Machine-learning estimates, not calculations

With ML-predicted r2SCAN+rVV10, we obtain for monoclinic Ba2ZnO3(001)/tetragonal AgAlTe2(101) a work of separation of 1.2 J m-2. Calculations on P-4m2 InGaAs2(112) [zincblende (110)] on P-4m2 AlGaAs2(112) [zincblende (110)] with ML-predicted r2SCAN+rVV10 yield a work of separation of 1.7 J m-2. Calculations on P4/mmm PdHg(101) on Fm-3m Li3Sb(100) with ML-predicted r2SCAN+rVV10 (remark: this method failed a lab check: work of separation) yield a work of separation of 1.1 J m-2. With ML-predicted r2SCAN+rVV10, we obtain for orthorhombic CrB4(100)/cubic V(110) a work of separation of 6.9 J m-2. With ML-predicted r2SCAN+rVV10, we obtain for cubic GaP(110)/monoclinic Sr2B2O5(100) a work of separation of 0.7 J m-2. With ML-predicted r2SCAN+rVV10, we obtain for orthorhombic Mg2SiO4(101)/tetragonal LaSF(001) a work of separation of 1 J m-2. With ML-predicted r2SCAN+rVV10, we obtain for rhombohedral Pt2Te3(0001)/tetragonal Ag2BaGeS4(100) (remark: this method failed a lab check: work of separation) a work of separation of 0.3 J m-2. With ML-predicted r2SCAN+rVV10, we obtain for R32 Ni3Se2(10-11) on Fddd TiGe2(001) a work of separation of 1.8 J m-2. With ML-predicted r2SCAN+rVV10, we obtain for Pm-3m MgPd(111) on Im-3m K(110) a work of separation of 1.2 J m-2. With ML-predicted r2SCAN+rVV10, we obtain for cubic YIr2(111)/orthorhombic Sr2Si(100) (remark: this method failed a lab check: work of separation) a work of separation of 2.9 J m-2. With ML-predicted r2SCAN+rVV10, we obtain for Fm-3m HfC(100) on Cmcm TaB(010) a work of separation of 6.1 J m-2. Calculations on Pm-3n Mo3Ge(100) on P4/nmm BaHI(001) with ML-predicted r2SCAN+rVV10 (remark: this method failed a lab check: work of separation) yield a work of separation of 0.8 J m-2.